A dilute Ag impurity in elemental tantalum (Ta) in P6₃/mmc was studied in ML-r2SCAN+rVV10, where its dissolution energy from the elemental solute equals 0.92 eV.
A dilute Ni impurity in arsenic (As) in Cmce was studied in ML-r2SCAN+rVV10, where its dissolution energy from the elemental solute equals 0.59 eV.